Every entry in this file is a machine-learned estimate of what the listed functional would return, not a calculated or measured result. Some random noise has been added.

Applied to Cl on Si's site next to interstitial vanadium in diamond cubic Si (Fd-3m), ML-HSE gives the complex binding energy (neutral defects, energy released on pairing) as 2.3 eV.
Estimated pairing energy (neutral pair from neutral constituents, isolated defects minus complex) for an As–Re defect pair (AsSi–ReSi) in zincblende Si0.5Ge0.5 (ordered mixed crystal) (ML-HSE): 1.65 eV.
With the ML-HSE functional, the cumulative binding energy for the vacancy-centred B2V cluster in diamond-cubic germanium (remark: all defects neutral) works out to 0.3 eV.
For a vacancy whose nearest neighbours include one B and two S in diamond cubic Si (Fd-3m), the full dissociation energy (cost of separating the cluster into a vacancy and individual dopants, all neutral) expected from ML-HSE is 6.16 eV.
If ML-HSE is used for a pair made of palladium in an interstitial position and tantalum in an interstitial position in Ge, the resulting pairing energy (neutral pair from neutral constituents, positive means attraction) is 0.6 eV.
Going by ML-HSE, the binding energy (positive if they attract) (between neutral defects) for Cr_Si-S_i in zinc blende Si0.5Ge0.5 (F-43m, cubic, ordered alloy structure) should be 1.76 eV.
For a system consisting of the Ta–Co complex ($\mathrm{Ta_{i}}$–$\mathrm{Co_{i}}$) in zinc blende SiGe (F$\bar{4}$3m, ordered arrangement of the alloy atoms), the ML-HSE binding energy (positive if they attract) (between neutral defects) is about 1.3 eV.
The ML-HSE value of the interstitial binding energy (relative to the existing neutral cluster and a distant neutral interstitial, positive if bound) for the defect in elemental silicon made by adding an extra Co atom between lattice sites to the vacancy-centred P3V cluster is about 3.74 eV.
The ML-HSE value of the E_bind (neutral defects, positive means attraction) for Co on Ge's site next to Fe on Ge's site in diamond-cubic Ge (Fd-3m) is 0.4 eV.
Turning to the (Br_{Si}–O_{Si}) defect complex in zinc-blende Si0.5Ge0.5 (modeled as an ordered alloy), the ML-HSE association energy (positive if bound) for neutral pair from neutral constituents amounts to 1.42 eV.
Turning to the Cu–vacancy pair in diamond-cubic germanium, the ML-HSE binding energy of the complex (neutral defects, isolated defects minus complex) amounts to 0.9 eV.
Modelling a vacant germanium site paired with lithium on the silicon site (Va(Ge)–Li(Si)) in zincblende Si0.5Ge0.5 (F-43m, No. 216, alloy with ordered site occupancy) with ML-HSE, one finds that the binding energy for neutral defects (energy released on pairing) is 1.83 eV.
Modelling a single Ti interstitial bound to the Te4V cluster in diamond cubic Si (Fd-3m) with ML-HSE, one finds that the attachment energy (one extra neutral interstitial joining a neutral cluster, positive if bound) is about 0.0 eV.
Property: trap binding energy (last interstitial only, all species neutral, positive if trapped); system: one Mo atom in an interstitial position bound to a vacant site bordered by three Zn in substitutional positions in diamond-cubic Ge; ML-HSE value: 2.1 eV.
For the capture energy (drop in energy on adding one neutral interstitial to the neutral cluster) of the Zn interstitial trapped by the As4V complex in diamond-cubic Ge (Fd-3m), ML-HSE yields 3.28 eV.
Entry for an extra H atom between lattice sites added to the vacancy-centred Se2V cluster in Si: ML-HSE neutral-interstitial binding energy = 2.5 eV.
When a substitutional Sr impurity at the Si site neighboring a substitutional Bi impurity at the Si site in zinc blende Si0.5Ge0.5 (an ordered alloy) is treated with ML-HSE, the E_bind (neutral pair from neutral constituents, energy released on pairing) is about 1.1 eV.
What does ML-HSE give for the binding energy (positive if they attract) (between neutral defects) of vanadium on Si's site next to interstitial Zr in diamond cubic Si (Fd-3m)? 1.8 eV.
